Machine-learning estimates, not calculations

{"compound": "low quartz (silicon(IV) oxide)", "system": "fluorine-niobium pair (F(O)–Nb(Si))", "method": "ML-predicted HSE06 hybrid DFT", "remark": "shallow levels aren't counted", "(+1/0) defect level above the top of the valence band [eV]": 4.1}
{"compound": "monoclinic HfO2", "space_group": "P21/c", "system": "Si on O's site next to interstitial O", "method": "surrogate HSE06 hybrid DFT", "remark": "shallow levels aren't counted", "(0/−2) defect level above the top of the valence band [eV]": 3.79}
{"compound": "titanium(III) nitride (TiN)", "system": "V(N)-mediated Mn(N) diffusion", "method": "estimated r2SCAN meta-GGA", "migration barrier [eV]": 3.82}
{"compound": "ceria (ceric oxide)", "space_group": "Fm-3m, No. 225", "system": "chlorine-nitrogen pair (Cl(O)–N(i))", "method": "ML-HSE06 hybrid DFT", "binding energy of the complex for Cl(O) (q = +1) + N(i) (q = +2) -> (Cl(O)–N(i)) (q = +3) (energy cost of separating the pair) [eV]": -0.08}